Estimates, from a fitted model

Each compound, then its ML-estimated volume per atom [Å³]
SrMg3SnN4 is 13.90
Sr2Nb3Co3As2O18 is 12.91
Rb3W2Cl9 is 27.1
NaBa2ClO6 is 14.08
Ba2EuReO6 is 15.01
P2Ag5 is 17.50
Cs2MoSeO6 is 19.21
PdSbAu (#198) is 18.62
Na4Nb8SiP4S34 is 23.0
K2TeP2H10O14 is 10.95
H10PdC17N2Cl8 is 14.15
AlAuBa2O4 is 17.01
RbMoCl3 is 28.0
IrC4.5V0.5O2N4H6Cl is 12.83
KAlH2 is 18.71
KLiH2SO5 is 11.92